Machine-learning estimates, not calculations

Crystal; Symmetry; Case; Functional; Remark; Result
polar orthorhombic HfO2; -; 1NN complex of one Na atom in an interstitial position with As occupying one Hf site; ML-predicted HSE06; shallow levels aren't counted; +2/0 level, VBM-referenced 3.19 eV
HfZrO4; Pc; nearest-neighbor pair of a carbon interstitial and tantalum in place of one hafnium atom, an ordered alloy; ML-predicted HSE06; shallow levels aren't counted; +1/-1 level relative to the VBM 3.41 eV
diamond cubic Si; -; Pd_Si-Se_Si pair; ML-HSE06; shallow levels aren't counted; E(+2/+1) − E_VBM 0.26 eV
zircon-type HfSiO4; -; Fe_Si-Lu_Hf pair; surrogate HSE06; shallow levels aren't counted; 0/-1 level relative to the VBM 1.47 eV
4H-SiC; -; complex of Ge on the C sublattice and the V_Si defect at nearest-neighbour separation; ML-estimated HSE06; shallow levels aren't counted; (0/-1) level measured from the valence band maximum 1.51 eV
β-Ga2O3; C2/m; C replacing an O atom paired with an extra, interstitial O atom; estimated HSE06; shallow levels aren't counted; (0/-2) level measured from the valence band maximum 3.79 eV
wurtzite AlN; -; interstitial beryllium beside a V_Al vacancy; surrogate HSE06; shallow levels aren't counted; E(+1/0) − E_VBM 1.15 eV
wurtzite GaN; -; F-on-N substitution and C substituting for Ga side by side; ML-HSE06; shallow levels aren't counted; +3/+1 thermodynamic level (from VBM) 1.98 eV
bixbyite In2O3; -; Na on In's site next to S on O's site; ML-predicted HSE06; shallow levels aren't counted; +2/0 level, VBM-referenced 1.79 eV
molybdenite (MoS2); P63/mmc; Cl_S-Be_i pair; surrogate HSE06; shallow levels aren't counted; transition level above valence band (+1/0) 1.11 eV
α-quartz SiO2; -; nearest-neighbor pair of K replacing a Si atom and a Ge_Si substitution; estimated HSE06; shallow levels aren't counted; position of the -1/-2 level above the VBM 3.39 eV
β-Si3N4; -; C at a site normally held by N and C at a site normally held by N on neighbouring sites; ML-predicted HSE06; shallow levels aren't counted; thermodynamic charge transition level (+2/+1) from the valence band 0.85 eV